Estimates from a network trained on simulations for known or invented materials.

| Crystal | Symmetry | Case | Method | Remark | Result |
|---|---|---|---|---|---|
| ZrSi7O16 | Immm | - | ML-hybrid DFT (HSE06) | - | high-frequency dielectric constant ε∞ 3.4 |
| amorphous ZrO2 with a Ba3Ca overlayer | - | - | ML-DFT (r2SCAN) | a learned potential made the glass | work of adhesion Wad for rigid separation 3.0 J/m2 |
| CuNaS3Zr | Cmcm | Zr-site Al | ML-r2SCAN with HSE06 band edges | further charges may be stable | (0/-1) charge transition level above the VBM 0.1 eV |
| HgxMg1−xS (x = 0.3125)/InxGa1−xP (x = 0.5), (001) orientation, at the in-plane lattice constant of InP | - | - | ML-HSE06+SOC | this method failed a lab check | Ec(In0.5Ga0.5P) - Ec(Hg0.3125Mg0.6875S) 0.2 eV |